# Values estimated by a neural network (not simulated directly)

Formula	Symmetry	Functional	Energy separation of the spin-split conduction bands [meV]
S5H15B10IO2	Pm	ML-r2SCAN + SOC	0
Tl4AgF5	I4	ML-r2SCAN + SOC	22
AgY(SeO3)Cl2	P2_1/c	ML-r2SCAN + SOC	0
Y3BiS6 (yttrium bismuth sulfide)	R-3	ML-r2SCAN + SOC	0
TlAlBr3	P21/c	ML-r2SCAN + SOC	0
K2LiAlSb2 (potassium lithium aluminum antimonide)	Ibam	ML-r2SCAN + SOC	0
RaScF5 (radium scandium fluoride)	P-4m2	ML-r2SCAN + SOC	1
Ca2La2H14Os3	Imm2	ML-r2SCAN + SOC	12
K2Ba2US6 (potassium barium uranium sulfide)	C2/m	ML-r2SCAN + SOC	0
RbLi2ScCl6 (rubidium lithium scandium chloride)	R-3	ML-r2SCAN + SOC	0
C18H24FeCl14O6	R-3	ML-r2SCAN + SOC	0
Y4In2Se9	P-3c1	ML-r2SCAN + SOC	0
C6Tl6CdN8O4	C2/c	ML-r2SCAN + SOC	0
PrYS2O6F2	Pnma	ML-r2SCAN + SOC	0
Li4Mg4Zn3Sn2O13	Cm	ML-r2SCAN + SOC	0
C7H3AgN2O6	P21/c	ML-r2SCAN + SOC	0